Estimated by a model fitted to DFT

At the ML-r2SCAN+rVV10 level, W(110) [Im-3m]/La<sub>2</sub>SiO<sub>5</sub>(100) [P2<sub>1</sub>/c] (remark: this method failed a lab check: work of separation) shows a work of separation W<sub>sep</sub> of 1.35 J m-2.
According to ML-r2SCAN+rVV10, IrGe<sub>4</sub>(0001) [P3<sub>1</sub>21]/Pd<sub>7</sub>Se<sub>2</sub>(100) [P2<sub>1</sub>/c] has a work of separation W<sub>sep</sub> of 2.81 J m-2.
According to ML-r2SCAN+rVV10, NaInS<sub>2</sub>(10-14) [R-3m]/PbSe(100) [Fm-3m] has a work of separation W<sub>sep</sub> of 0.39 J m-2.
According to ML-r2SCAN+rVV10, GaAs(100) [F-43m]/KSnAs(10-10) [P6<sub>3</sub>mc] has a work of separation W<sub>sep</sub> of 0.65 J m-2.
According to ML-r2SCAN+rVV10, BaZrO<sub>3</sub>(100) [Pm-3m]/GeO<sub>2</sub>(110) [P4<sub>2</sub>/mnm] has a work of separation W<sub>sep</sub> of 1.05 J m-2.
According to ML-r2SCAN+rVV10, the K(110)–ZrO2-terminated BaZrO<sub>3</sub>(001) interface (remark: this method failed a lab check: a work of adhesion's change between two substrates) has a work of separation W<sub>sep</sub> of 0.63 J m-2.
At the ML-r2SCAN+rVV10 level, the CuPd(110)–TaC(001) interface (remark: this method has passed no lab check, and failed one on pairs that react) shows a work of separation W<sub>sep</sub> of 2.81 J m-2.
At the ML-r2SCAN+rVV10 level, LiPd(10-10) [P-6m2]/AlF<sub>3</sub>(0001) [R-3c] (remark: this method failed a lab check: work of separation) shows a work of separation W<sub>sep</sub> of 1.4 J m-2.
According to ML-r2SCAN+rVV10, Fm-3m LaSb(100) on Pm-3m TbZn(100) has a work of separation W<sub>sep</sub> of 1.65 J m-2.
At the ML-r2SCAN+rVV10 level, Sr(0001) [P6<sub>3</sub>/mmc]/RuAl(110) [Pm-3m] shows a work of separation W<sub>sep</sub> of 2.21 J m-2.
According to ML-r2SCAN+rVV10, HfZrO<sub>4</sub>(102) [P2<sub>1</sub>] [ferroelectric hafnia (210)]/HfO<sub>2</sub>(011) [Pbca] has a work of separation W<sub>sep</sub> of 3.53 J m-2.
According to ML-r2SCAN+rVV10, P6/mmm VB2(10-12) on I-4 ZnGa2Te4(001) (remark: this method failed a lab check: work of separation) has a work of separation W<sub>sep</sub> of 2.2 J m-2.
According to ML-r2SCAN+rVV10, LaCd(100) [Pm-3m]/CaF<sub>2</sub>(111) [Fm-3m] (remark: this method failed a lab check: work of separation) has a work of separation W<sub>sep</sub> of 0.58 J m-2.
According to ML-r2SCAN+rVV10, Pb(001) on CdF2(110) (fluorite structure) (remark: this method failed a lab check: a work of adhesion's change between two substrates) has a work of separation W<sub>sep</sub> of 0.65 J m-2.
According to ML-r2SCAN+rVV10, Tm<sub>2</sub>O<sub>2</sub>S(0001) [P-3m1]/GaSe(0001) [P6<sub>3</sub>/mmc] has a work of separation W<sub>sep</sub> of 0.44 J m-2.
At the ML-r2SCAN+rVV10 level, P-6m2 WN(0001) on P4/mbm YB4(001) shows a work of separation W<sub>sep</sub> of 4.67 J m-2.